Machine-learning estimates, not calculations

alpha-quartz SiO2, S_O–C_i pair by ML-estimated HSE06 hybrid DFT → binding energy E_b for S_O^{0} + C_i^{+} ⇌ (S_O–C_i)^{+} (isolated defects minus complex) 0.82 eV
zinc-blende GaSb (F-43m), Si on Ga's site next to Sn on Ga's site by surrogate HSE06 hybrid DFT → binding energy E_b for neutral defects (isolated defects minus complex) -0.21 eV
Si, C_i–Si_i pair by ML-predicted HSE06 hybrid DFT → binding energy E_b for C_i^{0} + Si_i^{0} ⇌ (C_i–Si_i)^{0} (isolated defects minus complex) 3.27 eV
corundum Al2O3, diffusion of interstitial Zn, q = 0 by ML-estimated r2SCAN meta-GGA → migration barrier 1.44 eV
monoclinic ZnGaInO4 (P2/m), Be_Zn–Sr_Zn pair, ordered alloy phase by surrogate HSE06 hybrid DFT (remark: shallow levels aren't counted) → (+/2+) level relative to the valence band maximum 0.04 eV
zinc-blende SiGe (F-43m), interstitial K next to interstitial Na, an ordered alloy by estimated HSE06 hybrid DFT → binding energy E_b for neutral defects (isolated defects minus complex) 0.09 eV
diamond-cubic C, diffusion of the O_C-V_C complex, q = -2 by ML-predicted r2SCAN meta-GGA → migration barrier 6.17 eV
zinc-blende SiC, Co_i–K_i pair by estimated HSE06 hybrid DFT → binding energy E_b for Co_i^{+} + K_i^{+} ⇌ (Co_i–K_i)^{2+} (isolated defects minus complex) -0.27 eV
bulk 2H-WS2, diffusion of interstitial Si, q = 0 by ML-estimated r2SCAN meta-GGA → migration barrier 1.11 eV
baddeleyite (ZrO2), F_O–Te_O pair by surrogate HSE06 hybrid DFT → binding energy E_b for F_O^{+} + Te_O^{6+} ⇌ (F_O–Te_O)^{7+} (isolated defects minus complex) -0.58 eV
romarchite (SnO), Sr_Sn–Na_i pair by ML-estimated HSE06 hybrid DFT → binding energy E_b for Sr_Sn^{0} + Na_i^{+} ⇌ (Sr_Sn–Na_i)^{+} (isolated defects minus complex) 0.04 eV
hexagonal La2O3, Br_O–Cr_i pair by ML-predicted HSE06 hybrid DFT → binding energy E_b for Br_O^{-} + Cr_i^{-} ⇌ (Br_O–Cr_i)^{2-} (isolated defects minus complex) 0.5 eV
β-Ga2O3 (C2/m), In_Ga–Li_Ga pair by estimated HSE06 hybrid DFT (remark: shallow levels aren't counted) → (0/+) level's depth below the conduction band minimum 3.13 eV
polar orthorhombic HfO2, diffusion of the Fe_Hf-V_Hf complex, q = -5 by ML-estimated HSE06 hybrid DFT → migration barrier 2.49 eV
wurtzite AlN (P63mc), Sr on Al's site next to Y on Al's site by ML-estimated HSE06 hybrid DFT (remark: shallow levels aren't counted) → (−/0) level relative to the valence band maximum 1.27 eV
cubic CaF2, S_F–V_Ca pair by ML-estimated HSE06 hybrid DFT → binding energy E_b for Fermi energy at mid-gap (isolated defects minus complex) 1.35 eV
AlAs (F-43m), vanadium migration by the interstitial mechanism, zinc-blende, charge +1 by ML-estimated r2SCAN meta-GGA → migration barrier 1.2 eV
GaAs (F-43m), Fe migration by the vacancy mechanism, zinc-blende, on Ga's site, paired with a vacancy of Ga, charge -3 by estimated HSE06 hybrid DFT → migration barrier 2.02 eV
HfZrO4 (Pc), Al on Hf's site next to interstitial K, an ordered alloy by estimated HSE06 hybrid DFT (remark: shallow levels aren't counted) → (2−/0) level relative to the valence band maximum 5.58 eV
SnO2 (P4_2/mnm), diffusion of tin-site rhenium via tin vacancies, rutile, q=-1 by surrogate r2SCAN meta-GGA → migration barrier 3.52 eV
orthorhombic YF3, diffusion of interstitial Bi, q = +3 by surrogate r2SCAN meta-GGA → migration barrier 1.62 eV
C-type Y2O3, Cl_O–O_i pair by surrogate HSE06 hybrid DFT (remark: shallow levels aren't counted) → (−/+) level relative to the valence band maximum 1.87 eV
zircon (ZrSiO4), Cd_Zr–Cd_Zr pair by ML-HSE06 hybrid DFT (remark: shallow levels aren't counted) → (−/0) level relative to the valence band maximum 0.79 eV
ZnTe (F-43m), Se on Te's site next to interstitial vanadium (V, which isn't a vacancy) by estimated HSE06 hybrid DFT (remark: shallow levels aren't counted) → (−/0) level relative to the valence band maximum 2.13 eV